Estimates for ideal, clean interfaces

interface between Co(0001) and Mo$_5$Si$_3$(101) by surrogate r2SCAN+rVV10 (remark: this method has passed no lab check, and failed one on pairs that react) -> W$_{sep}$ 4.1 J m-2
cubic Mo$_3$Ga(110) covered by tetragonal V$_8$N(100) by surrogate r2SCAN+rVV10 -> W$_{sep}$ 5.72 J m-2
tetragonal Pd$_4$S(001) covered by CrB-type TaB(010) by surrogate r2SCAN+rVV10 -> W$_{sep}$ 5.44 J m-2
monoclinic CoGe(110) covered by rhombohedral Ni$_3$Se$_2$(10$\bar{1}$1) by surrogate r2SCAN+rVV10 -> W$_{sep}$ 1.84 J m-2
P42/mnm MoO2(101) on Cmcm Zr3AlN(001) by surrogate r2SCAN+rVV10 -> W$_{sep}$ 3.25 J m-2
orthorhombic ThS$_2$(100) covered by β-Mo$_2$N(101) by surrogate r2SCAN+rVV10 (remark: this method failed a lab check: work of separation) -> W$_{sep}$ 2.57 J m-2
anti-Ruddlesden–Popper Ca$_4$Bi$_2$O(001) covered by fcc Cu(111) by surrogate r2SCAN+rVV10 (remark: this method failed a lab check: work of separation) -> W$_{sep}$ 1.28 J m-2
P63/mcm Y5Ge3(10-10) on Fm-3m PbS(100) by surrogate r2SCAN+rVV10 (remark: this method failed a lab check: work of separation) -> W$_{sep}$ 2.39 J m-2
interface between Na(110) and Ti-terminated Ti$_2$GaC(0001) by surrogate r2SCAN+rVV10 (remark: this method has passed no lab check, and failed one on pairs that react) -> W$_{sep}$ 1.39 J m-2
fluorite ThO$_2$(111) covered by cubic LaMg(100) by surrogate r2SCAN+rVV10 (remark: this method failed a lab check: work of separation) -> W$_{sep}$ 1 J m-2
body-centered tetragonal In(110) covered by hexagonal Ti$_3$Se$_4$(10$\bar{1}$0) by surrogate r2SCAN+rVV10 -> W$_{sep}$ 1.12 J m-2
orthorhombic Zr$_3$AlN(001) covered by hexagonal TaB$_2$(10$\bar{1}$1) by surrogate r2SCAN+rVV10 -> W$_{sep}$ 3.35 J m-2